Compound  Space group  System  Method  Ionization potential (IP) [eV]
In2Ti2O7  Fd-3m, #227  (100) surface plane, from the bulk band edges  ML-DFT-r2SCAN  6.9
CdBeTe2  Pmn2_1, #31  (010) surface plane, from the bulk band edges  ML-DFT-HSE06  5.4
ordered InSb0.5P0.5  P-1, #2  (103) surface plane, from the bulk band edges  ML-DFT-HSE06  5.0
Sn2Se3O  P-1  (2-10) surface, from the bulk band edges  ML-r2SCAN+rVV10  6.4
Ca2MgWO6  P2_1/c, #14  (100) surface plane, from the bulk band edges  ML-DFT-r2SCAN  7.1
Cd2OsSe2S2  P43212  (001) surface, from the bulk band edges  ML-DFT-HSE06  5.6
Mn5O3F14  C2/c, #15  (11-1) surface plane, from the bulk band edges  ML-r2SCAN+U  8.6
Fe11V2O4(PO4)7  P1, #1  (01-1) surface plane, from the bulk band edges  ML-DFT-HSE06  5.7
Ba6Lu2Al2Ge3O18  Pm, #6  (20-1) surface plane, from the bulk band edges  ML-DFT-r2SCAN  5.2
AgMg2InSe4  I-42m, #121  (001) surface plane, from the bulk band edges  ML-r2SCAN+rVV10  6.9
Na2La2TlPtIO10  P2/c, #13  (011) surface plane, from the bulk band edges  ML-DFT-r2SCAN  4.5
ZnSiSbAs  C2, #5  (210) surface plane, from the bulk band edges  ML-DFT-r2SCAN  4.9